{"formula": "In3Ga2Ag3(110) surface", "sg": "No. 15", "xc": "ML-r2SCAN", "specific surface energy [J m⁻²]": 0.57}
{"formula": "amorphous Ge0.77Si0.23O2", "xc": "ML-r2SCAN with HSE06's shift", "remark": "a learned potential made the glass; this method failed a lab check", "predicted Tauc gap [eV]": 5.20}
{"formula": "WSi2N4 monolayer supported on Td-MoTe2", "xc": "ML-r2SCAN+rVV10 with HSE06 band edges", "remark": "this method failed a lab check", "E_c − E_F at the interface [eV]": 1.68}
{"formula": "NiMg6Cl15", "sg": "No. 229", "xc": "ML-HSE06", "predicted bandgap [eV]": 1.16}
{"formula": "K2Cu3S2F(0001) surface", "sg": "No. 166", "xc": "ML-r2SCAN", "ionisation energy [eV]": 3.19}
{"formula": "orthorhombic AlInN2(100) [wurtzite (11-20)] deposited on tetragonal Cr5B3(101)", "xc": "ML-r2SCAN+rVV10", "remark": "this method failed a lab check", "work of separation W_sep [J m⁻²]": 3.48}
{"formula": "Cs2CdTe2", "sg": "No. 72", "case": "temperature: 300 K", "xc": "ML-r2SCAN", "isotopically pure lattice thermal conductivity [W m-1 K-1]": 0.55}
{"formula": "AsPSe4", "sg": "No. 2", "xc": "ML-r2SCAN+rVV10", "compression modulus [GPa]": 13.2}